Estimated by a model fitted to DFT

Titanium in place of one hafnium atom beside tantalum replacing a hafnium atom in baddeleyite-type HfO2 was studied in surrogate HSE06 (remark: shallow levels aren't counted), where its +1/0 thermodynamic level (from VBM) equals 3.48 eV.